Rough figures, taken from calculations and perturbed at random.

Result for Si substituting for Al or Ga at the Al0.5Ga0.5As/GaAs(001) interface (0.78×10¹⁴ cm⁻²), approximate r2SCAN level, ΔE_seg (GaAs bulk → interface): about 0.1 eV.
Q: What is the approximate HSE06 migration barrier along [0 0 1] for interstitial Ge diffusion in ordered ferroelectric hafnium zirconate (neutral charge state)? A: about 2.1 eV.
If approximate r²SCAN+rVV10 is used for monolayer α-In2Se3 (tetrahedral In down) on Sn(100), the resulting work of adhesion W_adh for rigid separation is 0.2 J/m².
The short answer is that the approximate r²SCAN+rVV10 with HSE06 band edges barrier height for holes going from WSe2 to YTaO4 for the WSe2 (0001)/YTaO4 (001) heterojunction is about 3.5 eV.
Evaluating the mean segregation energy ΔE_seg per point defect for the Σ3(112) grain boundary of molybdenum with solute O in interstice 2 with approximate HSE06 (VASP, on a learned potential's structure, coarse mesh) gives -2.01 eV.
Approximate r2SCAN puts the ε(+/0) − E_v for a Cd atom occupying a Ga lattice site complexed with a Cd atom occupying a Ga lattice site in hexagonal gallium mononitride at about -0.5 eV.
